Estimates for ideal, clean interfaces

We ran surrogate r2SCAN+rVV10 on a tetragonal ZrO2(100)/paraelectric BaAl2O4(0001) stack and found that its work of separation is 2.08 J/m².
We ran surrogate r2SCAN+rVV10 on P212121 KAs(001) on Fm-3m RbCl(100) and found that its work of separation is 0.33 J/m².
We ran surrogate r2SCAN+rVV10 on an orthorhombic Ru5Si3(110)/orthorhombic PtGe(101) stack and found that its work of separation is 3.73 J/m².
We ran surrogate r2SCAN+rVV10 on a tetragonal FeNi(001)/hexagonal Co(10-10) stack and found that its work of separation is 5.74 J/m².
We ran surrogate r2SCAN+rVV10 on the Au(001)–CoSi(001) interface (remark: this method has passed no lab check, and failed one on pairs that react) and found that its work of separation is 2.53 J/m².
We ran surrogate r2SCAN+rVV10 on a cubic CsH(110)/cubic ErAuSn(110) stack and found that its work of separation is 1.17 J/m².
We ran surrogate r2SCAN+rVV10 on Rh(001) on B-ended MgB2(0001) (aluminium diboride structure) (remark: this method has passed no lab check, and failed one on pairs that react) and found that its work of separation is 5.62 J/m².
We ran surrogate r2SCAN+rVV10 on a cubic LiZn(111)/orthorhombic Hf3AlN(001) stack and found that its work of separation is 2.14 J/m².
We ran surrogate r2SCAN+rVV10 on a cubic ScSb(100)/C15 ScNi2(100) stack and found that its work of separation is 2.2 J/m².
When a hexagonal MnSb(10-10)/cubic CdTe(110) stack is calculated with surrogate r2SCAN+rVV10 (remark: this method failed a lab check: work of separation), the work of separation is 0.51 J/m².
We ran surrogate r2SCAN+rVV10 on Co(0001) on Mo2C(110) (ζ-Fe2N structure) (remark: this method has passed no lab check, and failed one on pairs that react) and found that its work of separation is 3.9 J/m².
We ran surrogate r2SCAN+rVV10 on a cubic CoGa(110)/cubic TmMg(110) stack and found that its work of separation is 3.04 J/m².
We ran surrogate r2SCAN+rVV10 on Pm-3m HoRh(110) on Fd-3m Mg2GeO4(110) (remark: this method failed a lab check: work of separation) and found that its work of separation is 2.78 J/m².
We ran surrogate r2SCAN+rVV10 on P42/mnm Ti2N(111) on P63/mmc Hf3Al3C5(0001) and found that its work of separation is 3.06 J/m².
When a cubic CdF2(110)/orthorhombic Au2O3(010) stack is calculated with surrogate r2SCAN+rVV10, the work of separation is 1.68 J/m².
We ran surrogate r2SCAN+rVV10 on a B2 HoMg(100)/L12 HfIr3(100) stack and found that its work of separation is 4.74 J/m².
When F-43m LiAlSi(100) on Pmmm KAuO2(010) is calculated with surrogate r2SCAN+rVV10, the work of separation is 1.38 J/m².
When a cubic GaAs(110)/orthorhombic PdSe2(001) stack is calculated with surrogate r2SCAN+rVV10, the work of separation is 0.38 J/m².
We ran surrogate r2SCAN+rVV10 on the Au(111)–Ti-terminated Ti2AlN(0001) interface (remark: this method has passed no lab check, and failed one on pairs that react) and found that its work of separation is 4.59 J/m².
When Fd-3m LaRh2(100) on R-3m B6O(01-12) is calculated with surrogate r2SCAN+rVV10 (remark: this method failed a lab check: work of separation), the work of separation is 3.99 J/m².
We ran surrogate r2SCAN+rVV10 on a TaN(10-10) [P-6m2]/orthorhombic Y3Ge5(001) stack and found that its work of separation is 1.35 J/m².
We ran surrogate r2SCAN+rVV10 on Pm-3m TbZn(111) on Pm-3m Pd3Sn(111) and found that its work of separation is 2.96 J/m².
When a tetragonal FePt(001)/monoclinic ZnAs2(100) stack is calculated with surrogate r2SCAN+rVV10 (remark: this method failed a lab check: work of separation), the work of separation is 2.27 J/m².
We ran surrogate r2SCAN+rVV10 on a hexagonal LaZn5(11-21)/cubic LuPd(100) stack and found that its work of separation is 2.75 J/m².